Within ML-r2SCAN+rVV10, amorphous Si48Al46O6 at 2.595 g/cm³ (remark: a learned potential made the glass) is found to have a Young's modulus of 123 GPa.

Within ML-r2SCAN+rVV10, glassy indium gallium aluminum tin oxide (Ga/(In+Ga+Al+Sn) = 0.2, Al/(In+Ga+Al+Sn) = 0.12, Sn/(In+Ga+Al+Sn) = 0.07) (remark: a learned potential made the glass) is found to have a Young's modulus of 114 GPa.

Within ML-r2SCAN+rVV10, glassy LaLuSiON (30.1 at.% La, 7.4 at.% Lu, 3.7 at.% Si, 48.8 at.% O and 10 at.% N) (remark: a learned potential made the glass) is found to have a Young's modulus of 81 GPa.

amorphous Zn83Ge17 oxide was studied in ML-r2SCAN+rVV10 (remark: a learned potential made the glass), where its Young's modulus equals 85 GPa.

Within ML-r2SCAN+rVV10, glassy Sn-Ti-Ge-O (cation ratio Sn:Ti:Ge = 86:9:5) (remark: a learned potential made the glass) is found to have a Young's modulus of 125 GPa.

Within ML-r2SCAN+rVV10, glassy ZrON (40.9 at.% Zr, 13.6 at.% O and 45.5 at.% N) (remark: a learned potential made the glass) is found to have a Young's modulus of 155 GPa.

amorphous C75Y25 oxide was studied in ML-r2SCAN+rVV10 (remark: a learned potential made the glass), where its Young's modulus equals 57 GPa.

Within ML-r2SCAN+rVV10, glassy zirconium niobium aluminum oxide (Nb/(Zr+Nb+Al) = 0.2, Al/(Zr+Nb+Al) = 0.05) (remark: a learned potential made the glass) is found to have a Young's modulus of 129 GPa.

glassy bismuth tungsten hafnium oxide (W/(Bi+W+Hf) = 0.23, Hf/(Bi+W+Hf) = 0.09) was studied in ML-r2SCAN+rVV10 (remark: a learned potential made the glass), where its Young's modulus equals 47.1 GPa.

Within ML-r2SCAN+rVV10, glassy Si0.056B0.567N0.378:H (10 at.% H, 1.893 g/cm3) (remark: a learned potential made the glass) is found to have a Young's modulus of 130 GPa.

glassy indium tin zirconium oxide (Sn/(In+Sn+Zr) = 0.37, Zr/(In+Sn+Zr) = 0.06) was studied in ML-r2SCAN+rVV10 (remark: a learned potential made the glass), where its Young's modulus equals 117 GPa.

amorphous In2Se98 was studied in ML-r2SCAN+rVV10 (remark: a learned potential made the glass), where its Young's modulus equals 11.9 GPa.

Within ML-r2SCAN+rVV10, amorphous Si83N7Ta10 at 2.483 g/cm³ (remark: a learned potential made the glass) is found to have a Young's modulus of 131 GPa.

Within ML-DFT (r2SCAN), glassy FeSiB (atomic ratio Fe:Si:B = 20:60:20) (remark: a learned potential made the glass; the modulus is about 15% above a fully relaxed glass's) is found to have a Young's modulus of 134 GPa.

Within ML-DFT (r2SCAN), melt-quenched amorphous Fe–B–P (62 at.% Fe, 17 at.% B and 21 at.% P) (remark: a learned potential made the glass; the modulus is about 15% above a fully relaxed glass's) is found to have a Young's modulus of 167 GPa.

Within ML-r2SCAN+rVV10, amorphous Sb50Lu8Te33S9 (remark: a learned potential made the glass) is found to have a Young's modulus of 26.3 GPa.

Within ML-r2SCAN+rVV10, glassy BAlON (36.5 at.% B, 10.3 at.% Al, 19.1 at.% O and 34 at.% N) (remark: a learned potential made the glass) is found to have a Young's modulus of 128 GPa.

Within ML-r2SCAN+rVV10, glassy Si–As–Se (41 at.% Si, 15 at.% As and 44 at.% Se) (remark: a learned potential made the glass) is found to have a Young's modulus of 26.8 GPa.

amorphous Zr48Nb43La9 oxide was studied in ML-r2SCAN+rVV10 (remark: a learned potential made the glass), where its Young's modulus equals 103 GPa.

amorphous Zr67Si23Hf10 was studied in ML-DFT (r2SCAN) (remark: a learned potential made the glass; the modulus is about 15% above a fully relaxed glass's), where its Young's modulus equals 107 GPa.

Within ML-r2SCAN+rVV10, amorphous Zn81W13Ge6 oxide (remark: a learned potential made the glass) is found to have a Young's modulus of 79 GPa.

Within ML-r2SCAN+rVV10, amorphous Si56P44 oxynitride with 50% N (remark: a learned potential made the glass) is found to have a Young's modulus of 140 GPa.

Within ML-r2SCAN+rVV10, amorphous Ge18In11Se71 (remark: a learned potential made the glass) is found to have a Young's modulus of 17.9 GPa.

Within ML-r2SCAN+rVV10, glassy yttrium titanium oxide (Ti/(Y+Ti) = 0.43) (remark: a learned potential made the glass) is found to have a Young's modulus of 118 GPa.